ML estimates for real and hypothetical materials (not first-principles results):

| Crystal | Space group | Method | Strongest infrared line [cm-1] |
|---|---|---|---|
| Al14 Ir1 O16 Ru1 Sb2 | No. 15 | ML-r2SCAN+U and HSE06 | 610 |
| MnZn4Se5 | P3m1 | ML-r2SCAN | 195 |
| Ag2 Cd1 S4 Si1 | No. 31 | ML-r2SCAN | 482 |
| Ca2MgP2 | Cmc21 | ML-r2SCAN+rVV10 and r2SCAN | 288 |
| Ga1 Si1 Te1 | No. 166 | ML-r2SCAN+rVV10 and r2SCAN | 261 |
| Ge1 O5 Sc2 | No. 10 | ML-r2SCAN | 503 |
| Ba1 O12 Ra3 | No. 25 | ML-r2SCAN+rVV10 and r2SCAN | 382 |
| Al2 Mg1 Se4 | No. 82 | ML-r2SCAN+rVV10 and r2SCAN | 336 |
| Ge4 O7 Pb1 | No. 31 | ML-r2SCAN | 623 |
| NaYbO2 | P31m | ML-r2SCAN and PBEsol+U | 278 |
| Cs4 Cu1 Nb1 O16 Pa3 Zn3 | No. 74 | ML-r2SCAN and HSE06 | 379 |
| Zn6Cr2Hg2S11 | P-43m | ML-r2SCAN+rVV10 and r2SCAN | 296 |